Approximate values: calculated results with some random noise added.

Checked the approximate r2SCAN migration barrier (along [0 1 1]) for Ag migration by the vacancy mechanism in TiSi2 (Fddd, C54, on Ti's site, paired with a vacancy of Ti) and got 4.03 eV.
For the migration barrier (in all three dimensions) for diffusion of interstitial S in BN (F4̄3m, No. 216, zinc-blende, charge state 0), the approximate r2SCAN value is about 4.30 eV.
Applied to Sn migration by the interstitial mechanism in ZrSiO4 (I41/amd, zircon-type, charge +4) (remark: In r2SCAN a form with the displaced host atom further from the guest, or the host further rearranged, lies up to 0.6 eV below the lowest compact form), approximate HSE06 gives the migration barrier (along [0 0 1]) as 0.81 eV.
Note that the approximate r2SCAN migration barrier (in all three dimensions) for Cr migration by the vacancy mechanism in Mo (Im-3m, bcc, on Mo's site, paired with a vacancy of Mo) is 1.26 eV.
Applied to diffusion of interstitial Co in SiC (F4̄3m, No. 216, 3C, charge state 0, unpaired electrons: 1), approximate HSE06 gives the migration barrier (in all three dimensions) as about 2.1 eV.
The migration barrier (in all three dimensions) that approximate HSE06 assigns to diffusion of interstitial Pt in CaF₂ (calcium fluoride) (Fm3̄m, No. 225, fluorite-type, charge state +2) is 2.2 eV.
System: Ga migration by the vacancy mechanism in Si (Fd-3m, diamond-cubic, on Si's site, paired with a vacancy of Si, charge -1, unpaired electrons: 2); functional: approximate r2SCAN; migration barrier (in all three dimensions): about 0.98 eV.
For Pt migration by the interstitial mechanism in ZnO (P63mc, wurtzite, charge +1, unpaired electrons: 1), the migration barrier (within the (0 0 1) plane) at the approximate r2SCAN level of theory is about 1.1 eV.
Here the migration barrier (in all three dimensions) for Li migration by the interstitial mechanism in AlAs (F-43m, zinc-blende, charge +1) is given by approximate r2SCAN as 0.37 eV.
[approximate r2SCAN] The migration barrier (at least along [1 1 0]) for O-vacancy-assisted migration of O-site Cl in LaAlO₃ (lanthanum aluminum oxide) (R3̄c, No. 167, rhombohedral, charge state +1) (remark: The final single points moved r2SCAN's barrier by +0.20 eV, so it depends on the k-points, or on which electronic state a run finds) is 3.36 eV.
Approximate HSE06 predicts the migration barrier (along [0 1 1]) for N migration by the interstitial mechanism in Si (Fd-3m, diamond-cubic, charge +1) (remark: The lowest form's or the saddle's largest moves, in the smaller cell and then in HSE06, add up to over 0.8 Å, so HSE06's value is less sure) to be 1.09 eV.
The approximate r2SCAN data give the migration barrier (along [1 -1 -1]) for diffusion of interstitial H in LiTaO₃ (lithium tantalum oxide) (R3c, No. 161, rhombohedral, charge state +1) as about 0.90 eV.
The approximate HSE06 functional places the migration barrier (in all three dimensions) for diffusion of interstitial Ru in InP (indium phosphide) (F4̄3m, No. 216, zinc-blende, charge state +1, unpaired electrons: 3) (remark: The search reached its limit of time before it had tried every likely hop, so a lower path is likelier than usual) at about 0.93 eV.
If you need the migration barrier (along [0 0 1]) for Zr-vacancy-assisted migration of Zr-site Hf in ZrO₂ (zirconium oxide) (P2₁/c, No. 14, monoclinic, charge state -4), approximate r2SCAN gives about 3.32 eV.
For reference, the approximate r2SCAN migration barrier (within the (0 0 1) plane) for diffusion of interstitial As in GaN (gallium nitride) (P6₃mc, No. 186, wurtzite, charge state +3) is 0.70 eV.
